Surrogate-model predictions

Q: What does estimated r²SCAN+rVV10 give for AuZn(111) [Pm-3m] on Co<sub>2</sub>FeAl(110) [Fm-3m]?
A: The ideal work of separation is 2.8 J/m^2.

Task: estimate the estimated r²SCAN+rVV10 result for titanium trialuminide (001) [I4/mmm] on Sr<sub>4</sub>As<sub>2</sub>O(001) [I4/mmm] (remark: this method failed a lab check: work of separation).
Answer: ideal work of separation 1 J/m^2

Q: What does estimated r²SCAN+rVV10 give for Pnma IrSi(101) on P63/mmc Ru(10-11)?
A: The ideal work of separation is 4.8 J/m^2.

Task: estimate the estimated r²SCAN+rVV10 result for Fd-3m LaRh2(110) on Pnma MoO3(100) (remark: this method failed a lab check: work of separation).
Answer: ideal work of separation 2.8 J/m^2

Q: What does estimated r²SCAN+rVV10 give for copper diselenide (001) [Pnnm] on CoSn(20-21) [P6/mmm]?
A: The ideal work of separation is 2 J/m^2.

Task: estimate the estimated r²SCAN+rVV10 result for I41/amd Zr9S2(001) on Fm-3m PaN(100).
Answer: ideal work of separation 2.5 J/m^2

Q: What does estimated r²SCAN+rVV10 give for PtIn<sub>2</sub>(110) [Fm-3m] on Cu<sub>3</sub>Au(100) [Pm-3m]?
A: The ideal work of separation is 2.5 J/m^2.

Task: estimate the estimated r²SCAN+rVV10 result for P63/mmc Cr2AlC(10-10) on Fm-3m TbAs(100).
Answer: ideal work of separation 1.4 J/m^2